Estimated by a model fitted to DFT

Task: estimate the ML-estimated HSE06 result for Zr replacing a Si atom paired with a H atom at an interstitial site in beta-Si3N4 (remark: shallow levels aren't counted).
Answer: location of ε(-2/-3) above the valence band edge 5.54 eV

Q: What does ML-r2SCAN give for interstitial Au diffusion in Cu2O (space group Pn-3m) (cuprite, charge +1)?
A: The diffusion barrier is 0.56 eV.

Q: What does ML-HSE06 give for a complex of Si substituting for O and an extra, interstitial Fe atom in HfZrO4 (space group Pc) (an ordered alloy) (remark: shallow levels aren't counted)?
A: The ε(+5/+4) referenced to the valence band edge is 2.39 eV.

Task: estimate the estimated HSE06 result for the Si-on-Hf substitution with an interstitial Mn atom as its nearest neighbour in monoclinic HfO2 (space group P21/c).
Answer: energy gain upon Si_Hf(0) + Mn_i(+4) → Si_Hf–Mn_i(+4) 1.81 eV

Task: estimate the ML-HSE06 result for the V_Al-V_Al pair in α-Al2O3.
Answer: binding energy of the pair in charge state -5 -1.08 eV

Q: What does estimated HSE06 give for the Cl_C-O_C pair in diamond?
A: The charge-conserving binding energy for Cl_C(+2) + O_C(+1) → Cl_C–O_C(+3) is 2.96 eV.

Q: What does ML-HSE06 give for Mo substituting for Ga and a single C atom replacing Ga side by side in β-Ga2O3?
A: The fixed-charge binding energy for C_Ga(+1) + Mo_Ga(+3) → C_Ga–Mo_Ga(+4) is -0.04 eV.

Task: estimate the estimated HSE06 result for the B_Al-Mn_Al pair in wurtzite AlN (remark: shallow levels aren't counted).
Answer: transition level above valence band (+2/+1) 0.84 eV